ML-r2SCAN+rVV10 gives NpSc₂Ti₂In₆Te₆Se₁₀ [Pc, No. 7] a hole DOS effective mass of 2.81 m_e.
ML-r2SCAN+rVV10 gives Rb₂CdBr₂Cl₂ [Ama2, No. 40] a hole DOS effective mass of 5.4 m_e.
ML-r2SCAN predicts that Na3AlZn2Sb2O10 [C2/c] has a hole DOS effective mass of 6.5 m_e.
ML-r2SCAN gives Li2B12H12 [Fm-3] a hole DOS effective mass of 15.9 m_e.